junction between KNbO<sub>3</sub> and Sr<sub>0.5</sub>Ca<sub>0.5</sub>HfO<sub>3</sub>, coherently strained to (001)-oriented La<sub>0.5</sub>Bi<sub>0.5</sub>Al<sub>0.25</sub>In<sub>0.75</sub>O<sub>3</sub> / an ML model of a dielectric-dependent hybrid with spin–orbit coupling (remark: this method failed a lab check) / ΔE<sub>v</sub> (KNbO<sub>3</sub> relative to Sr<sub>0.5</sub>Ca<sub>0.5</sub>HfO<sub>3</sub>): 0.6 eV
junction between Ba<sub>0.5</sub>Pb<sub>0.5</sub>TiO<sub>3</sub> and BiAlO<sub>3</sub>, coherently strained to (001)-oriented NaSbO<sub>3</sub> / an ML model of a dielectric-dependent hybrid with spin–orbit coupling (remark: this method failed a lab check) / ΔE<sub>v</sub> (Ba<sub>0.5</sub>Pb<sub>0.5</sub>TiO<sub>3</sub> relative to BiAlO<sub>3</sub>): 0.5 eV
junction between β-(Al<sub>0.375</sub>Ga<sub>0.625</sub>)<sub>2</sub>O<sub>3</sub> and β-(Al<sub>0.75</sub>Ga<sub>0.25</sub>)<sub>2</sub>O<sub>3</sub>, coherently strained to (−201)-oriented β-Ga<sub>2</sub>O<sub>3</sub> / an ML model of a dielectric-dependent hybrid with spin–orbit coupling (remark: this method failed a lab check) / ΔE<sub>v</sub> (β-Al<sub>0.75</sub>Ga<sub>1.25</sub>O<sub>3</sub> relative to β-Al<sub>1.5</sub>Ga<sub>0.5</sub>O<sub>3</sub>): 0.2 eV
junction between Sr<sub>0.5</sub>Ca<sub>0.5</sub>SnO<sub>3</sub> and BaTiO<sub>3</sub>, coherently strained to (001)-oriented LaScO<sub>3</sub> / an ML model of a dielectric-dependent hybrid with spin–orbit coupling (remark: this method failed a lab check) / ΔE<sub>v</sub> (Sr<sub>0.5</sub>Ca<sub>0.5</sub>SnO<sub>3</sub> relative to BaTiO<sub>3</sub>): -1.0 eV
junction between β-Al<sub>0.75</sub>In<sub>0.5</sub>Ga<sub>0.75</sub>O<sub>3</sub> and β-(Al<sub>0.75</sub>Ga<sub>0.25</sub>)<sub>2</sub>O<sub>3</sub>, coherently strained to (010)-oriented β-AlGaO<sub>3</sub> / an ML model of a dielectric-dependent hybrid with spin–orbit coupling (remark: this method failed a lab check) / ΔE<sub>v</sub> (β-Al<sub>0.75</sub>In<sub>0.5</sub>Ga<sub>0.75</sub>O<sub>3</sub> relative to β-Al<sub>1.5</sub>Ga<sub>0.5</sub>O<sub>3</sub>): 0.3 eV
junction between β-Al<sub>1.5</sub>In<sub>0.25</sub>Ga<sub>0.25</sub>O<sub>3</sub> and β-(Al<sub>0.625</sub>Ga<sub>0.375</sub>)<sub>2</sub>O<sub>3</sub>, coherently strained to (001)-oriented β-Ga<sub>2</sub>O<sub>3</sub> / an ML model of a dielectric-dependent hybrid with spin–orbit coupling (remark: this method failed a lab check) / ΔE<sub>v</sub> (β-Al<sub>1.5</sub>In<sub>0.25</sub>Ga<sub>0.25</sub>O<sub>3</sub> relative to β-Al<sub>1.25</sub>Ga<sub>0.75</sub>O<sub>3</sub>): -0.1 eV
junction between Ba<sub>0.5</sub>Sr<sub>0.5</sub>Zr<sub>0.5</sub>Ti<sub>0.5</sub>O<sub>3</sub> and LaScO<sub>3</sub>, coherently strained to (001)-oriented PrScO<sub>3</sub> / an ML model of a dielectric-dependent hybrid with spin–orbit coupling (remark: this method failed a lab check) / ΔE<sub>v</sub> (Ba<sub>0.5</sub>Sr<sub>0.5</sub>Zr<sub>0.5</sub>Ti<sub>0.5</sub>O<sub>3</sub> relative to LaScO<sub>3</sub>): -0.1 eV
junction between β-Sc<sub>0.75</sub>Rh<sub>0.25</sub>LuO<sub>3</sub> and β-(Al<sub>0.125</sub>Ga<sub>0.875</sub>)<sub>2</sub>O<sub>3</sub>, coherently strained to (−201)-oriented β-AlGaO<sub>3</sub> / an ML model of a dielectric-dependent hybrid with spin–orbit coupling (remark: this method failed a lab check) / ΔE<sub>v</sub> (β-Sc<sub>0.75</sub>Rh<sub>0.25</sub>LuO<sub>3</sub> relative to β-Al<sub>0.25</sub>Ga<sub>1.75</sub>O<sub>3</sub>): 1.0 eV
junction between LaGa<sub>0.25</sub>Sc<sub>0.75</sub>O<sub>3</sub> and PbZr<sub>0.25</sub>Sn<sub>0.75</sub>O<sub>3</sub>, coherently strained to (001)-oriented NdGaO<sub>3</sub> / an ML model of a dielectric-dependent hybrid with spin–orbit coupling (remark: this method failed a lab check) / ΔE<sub>v</sub> (LaGa<sub>0.25</sub>Sc<sub>0.75</sub>O<sub>3</sub> relative to PbZr<sub>0.25</sub>Sn<sub>0.75</sub>O<sub>3</sub>): -0.6 eV
junction between β-Al<sub>0.75</sub>In<sub>0.5</sub>Ga<sub>0.75</sub>O<sub>3</sub> and β-(Al<sub>0.75</sub>Ga<sub>0.25</sub>)<sub>2</sub>O<sub>3</sub>, coherently strained to (001)-oriented β-Al<sub>0.75</sub>Ga<sub>1.25</sub>O<sub>3</sub> / an ML model of a dielectric-dependent hybrid with spin–orbit coupling (remark: this method failed a lab check) / ΔE<sub>v</sub> (β-Al<sub>0.75</sub>In<sub>0.5</sub>Ga<sub>0.75</sub>O<sub>3</sub> relative to β-Al<sub>1.5</sub>Ga<sub>0.5</sub>O<sub>3</sub>): 0.5 eV
β-AlIn0.25Ga0.75O3/β-Al1.5Ga0.5O3 on β-Al1.5Ga0.5O3(−201) / an ML model of a dielectric-dependent hybrid with spin–orbit coupling (remark: this method failed a lab check) / ΔE<sub>v</sub> (β-AlIn<sub>0.25</sub>Ga<sub>0.75</sub>O<sub>3</sub> relative to β-Al<sub>1.5</sub>Ga<sub>0.5</sub>O<sub>3</sub>): 0.4 eV
junction between CaSn<sub>0.75</sub>Ge<sub>0.25</sub>O<sub>3</sub> and Ba<sub>0.5</sub>Sr<sub>0.5</sub>TiO<sub>3</sub>, coherently strained to (001)-oriented NdScO<sub>3</sub> / an ML model of a dielectric-dependent hybrid with spin–orbit coupling (remark: this method failed a lab check) / ΔE<sub>v</sub> (CaSn<sub>0.75</sub>Ge<sub>0.25</sub>O<sub>3</sub> relative to Ba<sub>0.5</sub>Sr<sub>0.5</sub>TiO<sub>3</sub>): -0.9 eV
junction between LaGaO<sub>3</sub> and K<sub>0.5</sub>Na<sub>0.5</sub>NbO<sub>3</sub>, coherently strained to (001)-oriented Ca<sub>0.5</sub>Pb<sub>0.5</sub>Zr<sub>0.5</sub>Ge<sub>0.5</sub>O<sub>3</sub> / an ML model of a dielectric-dependent hybrid with spin–orbit coupling (remark: this method failed a lab check) / ΔE<sub>v</sub> (LaGaO<sub>3</sub> relative to K<sub>0.5</sub>Na<sub>0.5</sub>NbO<sub>3</sub>): -0.1 eV
junction between β-Al<sub>0.75</sub>In<sub>0.5</sub>Ga<sub>0.75</sub>O<sub>3</sub> and β-(Al<sub>0.125</sub>Ga<sub>0.875</sub>)<sub>2</sub>O<sub>3</sub>, coherently strained to (001)-oriented β-In<sub>0.25</sub>Ga<sub>1.75</sub>O<sub>3</sub> / an ML model of a dielectric-dependent hybrid with spin–orbit coupling (remark: this method failed a lab check) / ΔE<sub>v</sub> (β-Al<sub>0.75</sub>In<sub>0.5</sub>Ga<sub>0.75</sub>O<sub>3</sub> relative to β-Al<sub>0.25</sub>Ga<sub>1.75</sub>O<sub>3</sub>): 0.0 eV
junction between Ba<sub>0.5</sub>Sr<sub>0.5</sub>Hf<sub>0.5</sub>Sn<sub>0.5</sub>O<sub>3</sub> and LaAl<sub>0.25</sub>Y<sub>0.75</sub>O<sub>3</sub>, coherently strained to (001)-oriented PbZr<sub>0.5</sub>Ti<sub>0.5</sub>O<sub>3</sub> / an ML model of a dielectric-dependent hybrid with spin–orbit coupling (remark: this method failed a lab check) / ΔE<sub>v</sub> (Ba<sub>0.5</sub>Sr<sub>0.5</sub>Hf<sub>0.5</sub>Sn<sub>0.5</sub>O<sub>3</sub> relative to LaAl<sub>0.25</sub>Y<sub>0.75</sub>O<sub>3</sub>): -0.6 eV
junction between Sr<sub>0.5</sub>Pb<sub>0.5</sub>TiO<sub>3</sub> and K<sub>0.5</sub>Na<sub>0.5</sub>TaO<sub>3</sub>, coherently strained to (001)-oriented SrTiO<sub>3</sub> / an ML model of a dielectric-dependent hybrid with spin–orbit coupling (remark: this method failed a lab check) / ΔE<sub>v</sub> (Sr<sub>0.5</sub>Pb<sub>0.5</sub>TiO<sub>3</sub> relative to K<sub>0.5</sub>Na<sub>0.5</sub>TaO<sub>3</sub>): 1.4 eV